{"formula": "cubic V6MnFe intermetallic", "sg": "Pm-3, No. 200", "case": "(100) surface", "xc": "ML-r2SCAN", "adsorption energy of NH3 by r2SCAN [eV]": -1.20}
{"formula": "K2TiTeO6", "sg": "Fm-3m", "case": "(311) surface", "xc": "ML-r2SCAN", "surface energy [J/m2]": 0.92}
{"formula": "monoclinic Al6Be8P20Sn3Zn7", "sg": "C2, No. 5", "case": "Si_P", "xc": "ML-r²SCAN+rVV10 with HSE06 band edges", "remark": "further charges may be stable", "transition level above valence band (0/-1) [eV]": 0.26}
{"formula": "Mg2Pt2Sn", "sg": "Immm", "xc": "ML-PBEsol", "formation energy [eV/atom]": -0.65}
{"formula": "tetragonal CrCuAu6 intermetallic", "sg": "P4/mmm, No. 123", "xc": "ML-r2SCAN", "plasma frequency [eV]": 5.72}
{"formula": "film of TiLa on a-Al2O3", "xc": "ML-r2SCAN", "remark": "a learned potential made the glass", "unrelaxed work of separation [J/m²]": 3.03}
{"formula": "interface of KNbO3 with K0.5Ag0.5NbO3, (001) orientation, at the in-plane lattice constant of BaTi0.5Ge0.5O3", "xc": "an ML model of a dielectric-dependent hybrid + SOC", "remark": "this method failed a lab check", "hole barrier from the first layer into the second [eV]": -0.34}
{"formula": "cubic magnesium nitride (MgN)", "sg": "Pm-3m, No. 221", "xc": "ML-r2SCAN", "plasma frequency [eV]": 6.13}
{"formula": "orthorhombic platinum tin selenide (PtSnSe)", "sg": "Pca2_1, No. 29", "case": "F_Se", "xc": "ML-r²SCAN with HSE06 band edges", "remark": "further charges may be stable", "transition level above valence band (+1/0) [eV]": 0.61}
{"formula": "monoclinic calcium lead oxide (CaPbO2)", "sg": "C2/c, No. 15", "case": "(201) surface, from the bulk band edges", "xc": "ML-HSE06", "ionization potential [eV]": 4.36}
{"formula": "fcc gold", "case": "single magnesium impurity atom", "xc": "ML-r2SCAN", "heat of solution from its element [eV]": -1.63}
{"formula": "stack of two ReTe2 monolayers", "xc": "ML-r²SCAN+rVV10", "remark": "this method failed a lab check", "work of separation [J/m²]": 0.338}
{"formula": "Sr2Pt7AgP3", "sg": "I-4m2", "case": "(001) surface", "xc": "ML-r2SCAN", "surface energy [J/m2]": 1.14}
{"formula": "titanium containing dissolved palladium at 900 kelvin", "xc": "ML-r2SCAN", "free energy of segregation to grain boundaries [eV]": -0.32}
{"formula": "monoclinic sodium magnesium aluminum arsenide (NaMgAlAs2)", "sg": "P2/m, No. 10", "xc": "ML-HSE06", "formation energy [eV/atom]": -0.69}
{"formula": "monoclinic ordered RhSn0.25Ge0.75", "sg": "Pm, No. 6", "case": "(011) surface", "xc": "ML-r2SCAN", "work function [eV]": 4.58}
{"formula": "film of Ir3Os on a-ZrO2", "xc": "ML-r2SCAN", "remark": "a learned potential made the glass", "unrelaxed work of separation [J/m²]": 2.03}
{"formula": "La2NiMnO6", "sg": "R-3", "case": "Ni and Mn on each other's sites, charge: 0", "xc": "ML-r²SCAN+U", "energy to exchange two nearby atoms [eV]": 1.05}
{"formula": "interface of LaYO3 with Ba0.5Pb0.5SnO3, (001) orientation, at the in-plane lattice constant of BaHf0.75Ti0.25O3", "xc": "an ML model of a dielectric-dependent hybrid + SOC", "remark": "this method failed a lab check", "hole barrier from the first layer into the second [eV]": 0.03}
{"formula": "orthorhombic Ni14P6SbSm3", "sg": "Pnnm, No. 58", "xc": "ML-r²SCAN+rVV10", "remark": "without LO-TO splitting", "highest zone-center phonon [cm-1]": 422}
{"formula": "cubic BaSr3Cu intermetallic", "sg": "Pm-3m, No. 221", "case": "(211) surface", "xc": "ML-r2SCAN", "surface energy [J/m2]": 0.41}
{"formula": "Sc2GaC", "sg": "P63/mmc", "xc": "ML-r²SCAN+rVV10", "bulk modulus [GPa]": 93}
{"formula": "amorphous Y73Ta27 oxide", "xc": "ML-r²SCAN+rVV10", "remark": "a learned potential made the glass", "density [g/cm³]": 6.23}
{"formula": "monoclinic F2NaNbO2", "sg": "Pc, No. 7", "xc": "ML-DD-RSH-CAM with spin-orbit coupling", "predicted band gap [eV]": 6.46}